AlGaAg$_2$Te$_4$($\bar{2}$12) surface (P$\bar{1}$) by an ML model of the study of adsorption in HSE06+D4 (starting from r²SCAN's structures) -> ΔE$_{ads}$(CO) at the HSE06-D4 level -0.49 eV
Zn$_4$Ba$_7$As$_8$ (Ibam) by ML-r²SCAN -> elastic shear modulus 25.6 GPa
Pt$_7$Ta$_8$Mg (P3m1) by ML-r²SCAN -> estimated bandgap energy 0.00 eV
K3PS4 (P-421c), (001) surface, from the bulk band edges by ML-HSE -> ionization energy 5.06 eV
CdHgSeS (R3m), Cl substitutional on S (Cl$_\text{S}$) by ML-HSE (remark: further charges may be stable) -> charge-state transition level (1+/0) referenced to the VBM 0.65 eV
WVTi (P3m1), neutral vanadium vacancy defect (Va$_\text{V}$), at the V-rich extreme by ML-r²SCAN -> formation energy E$_f$ 2.65 eV
WLa$_2$O$_6$(20$\bar{1}$) surface (C2/m), from the bulk band edges by ML-r²SCAN -> ionization energy 6.73 eV
Zr$_3$SiP(001) surface (Cmcm) by an ML model of the study of adsorption in HSE06 (starting from r²SCAN's structures) -> adsorption energy E$_{ads}$ of OH calculated with the HSE06 hybrid functional -2.59 eV
melt-quenched amorphous silicon yttrium aluminum phosphorus oxynitride (Si$_{0.38}$Y$_{0.33}$Al$_{0.18}$P$_{0.11}$O$_{0.938}$N$_{0.575}$) by ML-r²SCAN with HSE06's shift (remark: a learned potential made the glass; this method failed a lab check) -> estimated optical gap E$_{opt}$ from Tauc extrapolation 4.69 eV
MgCd$_4$S$_5$ (R3m), Pm substitutional on Mg (Pm$_\text{Mg}$) by ML-r²SCAN with HSE06 band edges (remark: further charges may be stable; 4f levels left out) -> charge-state transition level (1+/0) referenced to the VBM 2.37 eV
GaAl$_3$N$_4$ (Cm), N vacancy defect (Vac$_\text{N}$) by ML-r²SCAN with HSE06 band edges (remark: further charges may be stable) -> charge-state transition level (1+/0) referenced to the VBM 3.90 eV
melt-quenched amorphous La$_{0.44}$Si$_{0.23}$Sc$_{0.22}$Al$_{0.11}$O$_{1.62}$ by an ML model of a learned potential -> ρ$_{mass}$ 4.72 g/cc
melt-quenched amorphous silicon aluminum boron zirconium oxynitride (Si$_{0.66}$Al$_{0.12}$B$_{0.12}$Zr$_{0.1}$O$_{0.465}$N$_{0.944}$) by ML-r²SCAN (remark: a learned potential made the glass) -> static dielectric constant 8.8
V$_2$Mn$_2$UO$_{10}$ (C2/m) by ML-r²SCAN+U, with HSE06's ε∞ -> low-frequency dielectric constant 12.0
1L-MoSSe (Se side down) supported on Rh (111) by ML-r²SCAN+rVV10 -> energy per unit area to separate the interface into unrelaxed slabs 1.40 J m-2
AuLa$_2$S$_4$ (P2$_1$/c) by ML-GGA-PBEsol -> estimated bandgap energy 1.64 eV